Crystal  Space group  Case  Theory  Predicted surface bandgap Eg [eV]
CuLaSe2(101)  No. 10  -  ML-r2SCAN+rVV10  1.1
Ti2(CN2)N2  Pn-3m  (110) surface  ML-r²SCAN  1.1
BaCoO6Se2(101)  No. 62  -  ML-r2SCAN+U  3.2
Br3CsCu(001)  No. 20  -  ML-r2SCAN+rVV10  0.4